Machine-learning estimates, not calculations

Within surrogate r²SCAN+rVV10, P63/mmc Be(0001) on Im-3m Li(110) is found to have a work of separation of 2.02 J/m2.
Within surrogate r²SCAN+rVV10, the BaAg2(112) (Imma)/Ar(110) (Fm-3m) interface (remark: this method failed a lab check: work of separation) is found to have a work of separation of 0.13 J/m2.
the ScPt3(100) (Pm-3m)/Pd3Te2(010) (Cmcm) interface was studied in surrogate r²SCAN+rVV10, where its work of separation equals 2.95 J/m2.
the Rh2P(111) (Fm-3m)/TmAu(110) (Pm-3m) interface was studied in surrogate r²SCAN+rVV10, where its work of separation equals 3.21 J/m2.
the Ga(100) (Cmce)/FePt(001) (P4/mmm) interface was studied in surrogate r²SCAN+rVV10, where its work of separation equals 3.85 J/m2.
Within surrogate r²SCAN+rVV10, the Pd(100) (Fm-3m)/Y3Ge5(011) (Fdd2) interface is found to have a work of separation of 3.81 J/m2.
Within surrogate r²SCAN+rVV10, the NbN(10-10) (P-6m2)/PdCu3(110) (Pm-3m) interface is found to have a work of separation of 2.1 J/m2.
Within surrogate r²SCAN+rVV10, P63/mmc Hf(0001) on P63/mmc Ti3Al(0001) is found to have a work of separation of 4.05 J/m2.